A fitted model's guesses:

an ML model of a dielectric-dependent hybrid+SOC run on β-Al1.5Ga0.5O3/β-Al0.25In0.5Ga1.25O3 on β-Al0.75In0.25GaO3(−201) (remark: this method failed a lab check) finished: VBO (first layer relative to the second layer) = -0.72 eV
ML-r2SCAN meta-GGA run on HfTi2Te (Cmmm), neutral vacancy on the titanium sublattice, titanium chemical potential at its upper limit finished: defect formation enthalpy ΔHf = 1.26 eV
ML-r2SCAN meta-GGA run on PuGeO4 (C2/c) finished: orientation-averaged linear expansion coefficient α(300 K) = 6.3 10⁻⁶/K
ML-r2SCAN meta-GGA run on (001) Sr8Au2In surface (C2/m) finished: surface energy = 0.43 J/m^2
ML-r2SCAN meta-GGA run on copper, isolated Al impurity finished: dissolution energy from the elemental solute = -0.76 eV
ML-r2SCAN+rVV10 run on Ta2Se(001) deposited on GaAs(110) (remark: this method failed a lab check) finished: work of separation per unit area = 0.34 J/m^2
ML-r2SCAN+U run on V7In3O15 (P-1) finished: hole mass = 8.7 m0
ML-r2SCAN+rVV10 run on ordered Hg0.5Zn0.5S (P2_12_12_1) finished: directionally averaged lattice thermal conductivity κl at 300 K for a monoisotopic composition (Peierls–Boltzmann equation, r2SCAN) = 1.01 W/m-K
ML-r2SCAN meta-GGA run on bismuth in silver at 650 K finished: free energy of solute segregation to grain boundaries = -0.32 eV
ML-r2SCAN with HSE06's shift run on amorphous Al78Si22 oxynitride with 43% N (remark: a learned potential made the glass; this method failed a lab check) finished: estimated Tauc gap = 4.71 eV
ML-r2SCAN meta-GGA run on Fe8Co3Ni (P4/mmm) finished: free-carrier plasma frequency = 6.05 eV
ML-r2SCAN with HSE06 band edges run on Ag2BeGeS4 (I-4), antimony incorporated on the germanium sublattice, in the growth limit that most favours this defect (remark: further charges may be stable) finished: formation energy ΔEf with the Fermi level at the center of the bandgap = 1.15 eV